Surrogate-model predictions for possibly hypothetical materials (not calculations).

crystal & space group & method & average electron effective mass [m0] \\
\hline
C12H8Br2CaN4 & #14 & ML-r2SCAN+rVV10 & 6 \\
Cs2F5NTe & #4 & ML-r2SCAN+rVV10 & 1.3 \\
Al3BCs4O16Ti4 & #121 & ML-DFT-r2SCAN & 8 \\
As6Br4H20N2O2Pb & #14 & ML-r2SCAN+rVV10 & 0.5 \\
B3Ba2BeLiO8 & #14 & ML-DFT-r2SCAN & 0.6 \\
AlAs6O24Ta3 & #9 & ML-DFT-r2SCAN & 3 \\
HgLiNaO2 & #66 & ML-DFT-r2SCAN & 0.8 \\
NiO12P4Zn & #15 & ML-r2SCAN+U & 24 \\
Ba3O9W2 & #167 & ML-DFT-r2SCAN & 4 \\
Y3WO6(BO3) & P63 & ML-DFT-r2SCAN & 3 \\
MnFe2H12N6 & Pnn2 & ML-r2SCAN+U+rVV10 & 5 \\
RbLi(NO3)2 & P212121 & ML-r2SCAN, without spin-orbit coupling, over all directions & 8 \\
Be6C3La6O22 & #157 & ML-DFT-r2SCAN & 4 \\
Mg18H24CuN2Te12 & P-1 & ML-r2SCAN+rVV10 & 1.2 \\
CaNi2(BrH)6·2H2O & P21/c & ML-DFT-r2SCAN & 21 \\
Br4C2Hg2S3 & #14 & ML-r2SCAN+rVV10 & 1.6 \\
KC3O4N3 & C2/c & ML-r2SCAN+rVV10 & 2.6 \\
CHf2O2 & #164 & ML-r2SCAN+rVV10 & 0.5 \\
Al3CuK32La4O30 & #167 & ML-r2SCAN+rVV10 & 8 \\
AsMo2O14Se2V3 & #4 & ML-DFT-r2SCAN & 7 \\
C24H23BrO3 & #1 & ML-r2SCAN+rVV10 & 9 \\
BeRb2Sb2Yb & #115 & ML-r2SCAN+rVV10 & 0.6 \\
CuGa3P2Te2 & P-4m2 & ML-r2SCAN+rVV10 & 0.26 \\
CsO4ScTi & #174 & ML-r2SCAN+rVV10 & 2.1 \\
C2K2O6Sr & #6 & ML-DFT-r2SCAN & 0.7 \\
As4Cl6NPSr12 & #24 & ML-r2SCAN+rVV10 & 0.5 \\
CaH2O4Sn & #122 & ML-DFT-r2SCAN & 0.4 \\
Ba3O7Ti2 & #42 & ML-DFT-r2SCAN & 1.4 \\
CaO10SeTiV2 & #173 & ML-r2SCAN+rVV10 & 5 \\
H18N6Si30 & #2 & ML-r2SCAN+rVV10 & 0.6 \\
Cl6HfTe4 & #2 & ML-r2SCAN+rVV10 & 1.3 \\
AsBaGeO10P2 & #147 & ML-r2SCAN+rVV10 & 2.4 \\